Crystal & Symmetry & Functional & E$_{f}$ [eV/atom] \\
\hline
Sc11InAs2Se9 & C2/m & ML-r2SCAN & -1.7 \\